Estimates from a network trained on simulations for known or invented materials (not calculations).

When KCdGeP2 [P-1, No. 2] is calculated with ML-r2SCAN+rVV10 shifted to the HSE06 gap, the estimated onset–gap separation (E_onset − E_gap) is 0.339 eV.

When AlVMoSe6 [P4_2nm, No. 102] is calculated with ML-r2SCAN+U shifted to the HSE06 gap, the estimated onset–gap separation (E_onset − E_gap) is 0.111 eV.

When beryllium iodide [P4_2/nmc, No. 137] is calculated with ML-r2SCAN shifted to the HSE06 gap+SOC, the estimated onset–gap separation (E_onset − E_gap) is 0.594 eV.

When Ag2SiTe3 [Cmc21] is calculated with ML-r2SCAN+rVV10 shifted to the HSE06 gap, the estimated onset–gap separation (E_onset − E_gap) is 0.160 eV.